MgHfN2 in Fd-3m; ML-r2SCAN; shear modulus: 157 GPa
ThZrNb2C4 in P2/m, (001) surface; ML-r2SCAN; electron work function: 2.36 eV
(101) Rh3Mo2B6 surface in Cmmm; ML-r2SCAN; electron work function: 4.91 eV
Sr3Rh2O6 in R-3c; ML-r2SCAN; ε∞: 5.85
(102) AgGa2Te4 surface in P-42m; ML-r2SCAN; electron work function: 5.17 eV
Sr3Be3Zn3Ge6P14 in P1, Al_Be center; ML-DD-RSH-CAM (remark: further charges may be stable); (+/0) thermodynamic transition level above the valence band edge: 1.35 eV
largely disordered PtY on amorphous HfSiO4; ML-r2SCAN (remark: a learned potential made the glass); unrelaxed Wad: 2.76 J/m^2
non-crystalline Sb54C34N12 (mass density 2.169 g cm⁻³); ML-r2SCAN+rVV10 (remark: a learned potential made the glass); formation energy: 0.14 eV per atom